These notes report only estimates from a machine-learned model of what the named methods would give, not calculations or measurements. Some random noise has been added.

The ML-estimated HSE06 result for the binding energy (cost of moving the two defects far apart, all species neutral) of a pair of adjacent defects in SiGe (F-43m) comprising the Ge monovacancy and a single Na atom replacing Si is about 2.17 eV.
Property: best-site segregation energy; system: an interstitial S atom at the junction of Mo8P5 (relaxed from COD 1527600) and Ge(001) (remark: an idealized interface); ML-estimated r2SCAN value: -2.9 eV.
For an interstitial C atom held at a cluster of two N substituted next to a vacancy in Si, the sequential binding energy (energy with which the preformed neutral cluster holds one further neutral interstitial) at the ML-estimated HSE06 level of theory is about 2.37 eV.
Evaluating the dopant segregation energy for interstitial O at an interface site in the ScNi2/Ge(110) stack (remark: an idealized interface) with ML-estimated r2SCAN gives -1.5 eV.
For reference, the ML-estimated r2SCAN+rVV10 work of separation for the Au(111)/HfO2(-111) (baddeleyite structure) interface after the addition of O impurities at 1.1e15 cm⁻² (remark: this method failed a lab check: a work of adhesion's change between two substrates) is about 1.3 J/m².
Method: ML-estimated HSE06; property: neutral-state binding energy; structure: the first-neighbour pair formed by one Br atom in place of a host O atom and interstitial Ag in MgO (Fm-3m); value: -0.3 eV.
In ML-estimated r2SCAN+rVV10, the relaxed work of separation (impurity left on the energetically preferred surface) associated with an overlayer of Sr(111) on Ta-ended ε-Fe2N-type Ta2N(10-11) with 6.6e14 F atoms per square centimetre at the buried interface (remark: this method has passed no lab check, and failed one on pairs that react) is about 2.0 J/m².
The ML-estimated r2SCAN number for the interfacial segregation energy (energy at the preferred interface site, taking the semiconductor interior as zero) of a single Ge atom replacing Si at an interface site in the Na (bcc)/Si(110) stack (remark: an idealized interface) is about 0.1 eV.
Our ML-estimated r2SCAN estimate of the relaxed work of separation (cost per unit area of detaching the film, with the impurity on the more favourable face) for Ti2N(111) (anti-rutile structure) covered first with 2.3e14 atoms/cm² of Al and then with Ta(110) (remark: not checked against measurements) is 3.08 J/m².
Applied to Al at an interstitial site at the Sr (fcc)/Si(110) interface (remark: an idealized interface), ML-estimated r2SCAN gives the best-site segregation energy (interface minus semiconductor interior) as -2.6 eV.
For the B3SbV complex in silicon, we find the ML-estimated HSE06 full dissociation energy (cost of separating the cluster into a vacancy and individual dopants, all neutral) to be 4.05 eV.
ML-estimated HSE06 puts the association energy (energy released on pairing, with all species neutral) for a pair of adjacent defects in GaN comprising one Mn atom in an interstitial position and the Si_N substitutional defect at about 3.78 eV.
The ML-estimated HSE06 binding energy (drop in energy from two distant neutral defects to one neutral pair) for the Re_Cd substitutional defect and the Br_Te substitutional defect in adjacent positions in the zinc-blende CdTe lattice is 0.0 eV.
